ZnRh<sub>3</sub>Sc<sub>2</sub> (space group No. 65) by ML-r2SCAN meta-GGA -> unscreened plasma frequency 4.64 eV
In<sub>5</sub>KSe<sub>8</sub> (space group No. 15) by ML-HSE06 hybrid DFT -> electronic contribution to the dielectric constant 7.15
glassy In<sub>0.14</sub>Te<sub>0.56</sub>S<sub>0.3</sub> by ML-r²SCAN with HSE06's shift (remark: a learned potential made the glass; this method failed a lab check) -> estimated Tauc gap 0.66 eV
yttrium(10-10) contact to single-layer gallium telluride by ML-r²SCAN+rVV10 with HSE06 band edges (remark: this method failed a lab check) -> n-type Schottky barrier 1.23 eV
BaB4Se6S3 (space group Pbam), Ba on Se's site by ML-HSE06 hybrid DFT (remark: further charges may be stable) -> charge-state transition level (0/1−) referenced to the VBM 1.75 eV
TiV4HgSbO15 (space group P-1) by ML-r²SCAN+U -> hole effective mass 10.3 m_0
CdPt on a-SiO<sub>2</sub> by ML-r2SCAN meta-GGA (remark: a learned potential made the glass; this method failed a lab check) -> EWF 3.96 eV
Pr2Ni12P7 (space group P-6) by ML-r2SCAN meta-GGA -> B<sub>0</sub> 176 GPa
MgC<sub>20</sub>N<sub>2</sub>F<sub>28</sub> (space group No. 2), copper atom occupying a magnesium lattice site by an ML model of the study of a defect (r²SCAN+rVV10, against HSE06's band edges) (remark: further charges may be stable) -> defect formation energy at mid-gap under the most favorable growth conditions -0.44 eV
ordered CuGaSe<sub>0.5</sub>S<sub>1.5</sub> (space group No. 5), chromium atom occupying a copper lattice site by ML-DD-RSH-CAM (remark: further charges may be stable) -> charge-state transition level (1+/0) referenced to the VBM 1.53 eV
C<sub>23</sub>H<sub>40</sub>N<sub>2</sub>O<sub>5</sub> (space group No. 1), oxygen self-interstitial by ML-r²SCAN with HSE06 band edges (remark: further charges may be stable) -> charge-state transition level (0/1−) referenced to the VBM 3.33 eV
Co<sub>4</sub>GaZrHf<sub>2</sub> (space group No. 166), neutral zirconium monovacancy, Zr-rich chemical potentials by ML-r2SCAN meta-GGA -> defect formation enthalpy ΔH<sub>f</sub> 3.04 eV
Sr<sub>3</sub>GeO (space group No. 148) by ML-PBEsol+U (remark: without LO-TO splitting) -> highest optical phonon frequency at Γ 325 cm^-1
beryllium selenide (110) [F-43m] on top of boron nitride (100) [F-43m] by ML-r²SCAN+rVV10 with HSE06 band edges -> valence band step from the substrate to the film 1.07 eV
Sn<sub>8</sub>Ti<sub>5</sub>Lu<sub>3</sub>YSe<sub>24</sub> (space group No. 8) by ML-r²SCAN+D4 -> shear elastic modulus 20.2 GPa
Pd16SnSi15 (space group Cm) by ML-r2SCAN meta-GGA -> B<sub>0</sub> 156 GPa
KBiP2Se6 (space group P21) by ML-r²SCAN+rVV10 -> shear elastic modulus 10.5 GPa
Cs3AsO4 (space group Pmmn) by ML-r²SCAN+rVV10 -> estimated band gap 4.13 eV
Cu<sub>2</sub>NaF<sub>5</sub> (space group No. 63) by ML-r2SCAN meta-GGA -> enthalpy of formation -2.10 eV per atom
glassy Zn<sub>0.49</sub>Al<sub>0.26</sub>W<sub>0.19</sub>Mg<sub>0.06</sub>O<sub>1.51</sub> by ML-r²SCAN+rVV10 (remark: a learned potential made the glass) -> density ρ 5.28 g cm⁻³
(010) Zn<sub>3</sub>In<sub>3</sub>Ge<sub>5</sub>Ru<sub>2</sub>Se<sub>11</sub> surface (space group No. 9) by ML-r²SCAN+rVV10 -> γ<sub>surf</sub> 0.61 J/m2
(001) Bi<sub>4</sub>PdRh surface (space group No. 123) by ML-r²SCAN+rVV10 -> electron work function 4.16 eV
Zr<sub>2</sub>B<sub>24</sub>C (space group No. 118) by ML-r2SCAN meta-GGA -> estimated band gap 0.00 eV
potassium(110) bonded to zinc metatitanate (10−14) by ML-r²SCAN+rVV10 (remark: this method failed a lab check) -> work of interfacial separation per unit area 0.84 J/m2